{"formula": "amorphous Nb0.71Zr0.22In0.07O2.32", "xc": "ML-r2SCAN+rVV10", "remark": "a learned potential made the glass", "material density [g/cc]": 4.69}
{"formula": "amorphous Ge40Se42Te18", "xc": "ML-r2SCAN+rVV10", "remark": "a learned potential made the glass", "material density [g/cc]": 4.75}
{"formula": "amorphous Nb0.67Ti0.24Ge0.09O2.335", "xc": "ML-r2SCAN+rVV10", "remark": "a learned potential made the glass", "material density [g/cc]": 4.18}
{"formula": "amorphous SiSrTaOxNy (Si:Sr:Ta = 65:20:15, O:N = 68:32)", "xc": "ML-r2SCAN+rVV10", "remark": "a learned potential made the glass", "material density [g/cc]": 4.09}
{"formula": "amorphous Co5Fe18P19Zr58", "xc": "ML-r2SCAN", "remark": "a learned potential made the glass", "material density [g/cc]": 6.53}
{"formula": "amorphous In48Fe28Sn24 oxide", "xc": "ML-r2SCAN+rVV10", "remark": "a learned potential made the glass", "material density [g/cc]": 6.46}
{"formula": "amorphous Co85Lu15", "xc": "ML-r2SCAN", "remark": "a learned potential made the glass", "material density [g/cc]": 9.81}
{"formula": "amorphous Si0.59Ti0.29Zn0.06Sc0.06O1.91", "xc": "ML-r2SCAN+rVV10", "remark": "a learned potential made the glass", "material density [g/cc]": 2.80}
{"formula": "amorphous Si0.51In0.25Zn0.24O1.635", "xc": "ML-r2SCAN+rVV10", "remark": "a learned potential made the glass", "material density [g/cc]": 4.07}
{"formula": "amorphous Ni78Zr12N10", "xc": "ML-r2SCAN", "remark": "a learned potential made the glass", "material density [g/cc]": 8.36}
{"formula": "amorphous Sb36Si11Te53", "xc": "ML-r2SCAN+rVV10", "remark": "a learned potential made the glass", "material density [g/cc]": 5.41}
{"formula": "amorphous As25Se37Te38", "xc": "ML-r2SCAN+rVV10", "remark": "a learned potential made the glass", "material density [g/cc]": 5.01}
{"formula": "amorphous S42Ta30La28 oxide", "xc": "ML-r2SCAN+rVV10", "remark": "a learned potential made the glass", "material density [g/cc]": 5.25}
{"formula": "amorphous As17Ga15Ge33P35", "xc": "ML-r2SCAN+rVV10", "remark": "a learned potential made the glass", "material density [g/cc]": 4.48}
{"formula": "amorphous Nb60Si23Ti10La7 oxide", "xc": "ML-r2SCAN+rVV10", "remark": "a learned potential made the glass", "material density [g/cc]": 3.97}
{"formula": "amorphous Ge50Cu30Sr20 oxide", "xc": "ML-r2SCAN+rVV10", "remark": "a learned potential made the glass", "material density [g/cc]": 4.60}
{"formula": "amorphous Ag30Se42Sn28", "xc": "ML-r2SCAN+rVV10", "remark": "a learned potential made the glass", "material density [g/cc]": 6.53}
{"formula": "amorphous B0.63Ba0.29Y0.08O1.355", "xc": "ML-r2SCAN+rVV10", "remark": "a learned potential made the glass", "material density [g/cc]": 3.84}
{"formula": "amorphous Ta0.78Ga0.22O2.28", "xc": "ML-r2SCAN+rVV10", "remark": "a learned potential made the glass", "material density [g/cc]": 7.03}
{"formula": "amorphous Co36P18Si46", "xc": "ML-r2SCAN", "remark": "a learned potential made the glass", "material density [g/cc]": 5.35}
{"formula": "amorphous Mo78Al22 oxide", "xc": "ML-r2SCAN+rVV10", "remark": "a learned potential made the glass", "material density [g/cc]": 4.34}
{"formula": "amorphous Se53Si21Sn4Te22", "xc": "ML-r2SCAN+rVV10", "remark": "a learned potential made the glass", "material density [g/cc]": 4.11}
{"formula": "amorphous La52Hf38B10 oxide", "xc": "ML-r2SCAN+rVV10", "remark": "a learned potential made the glass", "material density [g/cc]": 7.15}
{"formula": "amorphous Si16Se48Ge36", "xc": "ML-r2SCAN+rVV10", "remark": "a learned potential made the glass", "material density [g/cc]": 4.23}